# Neural-network predictions for materials that may not exist (not first-principles results)

Calculations on fluorine on the oxygen site (F_O) in InGa₃O₆ in P1̄, triclinic with ML-DFT-HSE06 (remark: further charges may be stable) yield a transition level above valence band (+1/0) of 3.76 eV. With ML-DD-RSH-CAM, we obtain for lithium on the strontium site (Li_Sr) in Sr₂YAlSe₅ in Cmc2₁, orthorhombic (remark: further charges may be stable) a transition level above valence band (+1/0) of 0.29 eV. Calculations on interstitial palladium (Pdᵢ) in Li₂Pd(ClO₃)₆ in P3, trigonal with ML-DD-RSH-CAM (remark: further charges may be stable) yield a transition level above valence band (+1/0) of 4.05 eV. Calculations on Al on Mg's site in MgSc2Se4 in Fd-3m with ML-r2SCAN with HSE06 band edges (remark: further charges may be stable) yield a transition level above valence band (+1/0) of 2.03 eV. With ML-r2SCAN+rVV10 with HSE06 band edges, we obtain for rhodium on the barium site (Rh_Ba) in KBa₂AlTe₄ in Pnma, orthorhombic (remark: further charges may be stable) a transition level above valence band (+1/0) of 0.42 eV. With ML-r2SCAN with HSE06 band edges, we obtain for interstitial copper (Cuᵢ) in Sr(NO₃)₂ in Pa3̄, cubic (remark: further charges may be stable) a transition level above valence band (+1/0) of 4.34 eV. With ML-DD-RSH-CAM, we obtain for fluorine on the tellurium site (F_Te) in Ba₂OTe in P4/nmm, tetragonal (remark: further charges may be stable) a transition level above valence band (+1/0) of 3.03 eV. Calculations on antimony on the tin site (Sb_Sn) in SrGa₂Sn₂O₈ in P2₁/c, monoclinic with ML-DFT-HSE06 (remark: further charges may be stable) yield a transition level above valence band (+1/0) of 3.69 eV. Calculations on chlorine on the oxygen site (Cl_O) in PbInIO₆ in P312, trigonal with ML-r2SCAN with HSE06 band edges (remark: further charges may be stable) yield a transition level above valence band (+1/0) of 1.62 eV. With ML-r2SCAN with HSE06 band edges, we obtain for aluminum on the lithium site (Al_Li) in alpha-spodumene (LiAlSi₂O₆) (remark: further charges may be stable) a transition level above valence band (+1/0) of 5.71 eV. With ML-r2SCAN+rVV10 with HSE06 band edges, we obtain for Te on P's site in BaSr5GeP10 in P-1 (remark: further charges may be stable) a transition level above valence band (+1/0) of 1.06 eV. With ML-DD-RSH-CAM, we obtain for bromine on the selenium site (Br_Se) in Sr₂GaAlSe₅ in Cmc2₁, orthorhombic (remark: further charges may be stable) a transition level above valence band (+1/0) of 2.66 eV. Calculations on interstitial gallium (Gaᵢ) in Ba₃Ga₃As₅ in R3̄c, rhombohedral with ML-DD-RSH-CAM (remark: further charges may be stable) yield a transition level above valence band (+1/0) of 1.24 eV. Calculations on sulfur on the phosphorus site (S_P) in MgCdSi₂P₄ in I4̄, tetragonal with ML-r2SCAN with HSE06 band edges (remark: further charges may be stable) yield a transition level above valence band (+1/0) of 1.95 eV. Calculations on indium on the cadmium site (In_Cd) in Cd₄TeSeS₂ in I4̄2m, tetragonal with ML-r2SCAN+rVV10 with HSE06 band edges (remark: further charges may be stable) yield a transition level above valence band (+1/0) of 1.59 eV. With ML-r2SCAN+rVV10 with HSE06 band edges, we obtain for fluorine on the tellurium site (F_Te) in Sc₂GeTe₄ in C2/m, monoclinic (remark: further charges may be stable) a transition level above valence band (+1/0) of 0.79 eV. Calculations on chromium on the sodium site (Cr_Na) in Na₅CoH₈ in Cmmm, orthorhombic with ML-DD-RSH-CAM (remark: further charges may be stable) yield a transition level above valence band (+1/0) of 4.10 eV. Calculations on S on P's site in InP in F-43m with ML-DFT-HSE06 (remark: further charges may be stable) yield a transition level above valence band (+1/0) of 1.42 eV. Calculations on a missing oxygen atom (v_O) in MgLu₂O₄ in Pnma, orthorhombic with ML-DD-RSH-CAM (remark: further charges may be stable) yield a transition level above valence band (+1/0) of 5.11 eV. Calculations on Re on O's site in CaGeO3 in C2221 with ML-DD-RSH-CAM (remark: further charges may be stable) yield a transition level above valence band (+1/0) of 5.07 eV. With ML-DFT-HSE06, we obtain for yttrium on the cadmium site (Y_Cd) in CdInPSe in R3m, rhombohedral (remark: further charges may be stable) a transition level above valence band (+1/0) of 1.36 eV. Calculations on selenium on the fluorine site (Se_F) in KHF₂ in I4/mcm, tetragonal with ML-DFT-HSE06 (remark: further charges may be stable) yield a transition level above valence band (+1/0) of 4.20 eV. Calculations on a missing bismuth atom (v_Bi) in BiGaO₂(CO₃) in Pnma, orthorhombic with ML-r2SCAN with HSE06 band edges (remark: further charges may be stable) yield a transition level above valence band (+1/0) of 1.26 eV. With ML-DFT-HSE06, we obtain for yttrium on the calcium site (Y_Ca) in Ca₂SiSe₄ in Pnma, orthorhombic (remark: further charges may be stable) a transition level above valence band (+1/0) of 2.94 eV.